## monoclinic Ga3O6Sc in C2/c, #15
ML-HSE results
electronic permittivity: 3.61

## monoclinic B2O6PbZn in P2/c, #13
ML-HSE results
electronic permittivity: 4.00

## Sm2MnScO6 in P-1
ML-HSE06, on the structure from r2SCAN+U results
electronic permittivity: 4.49

## trigonal Ba3O9VZr2 in P-3m1, #164
ML-HSE results
electronic permittivity: 4.71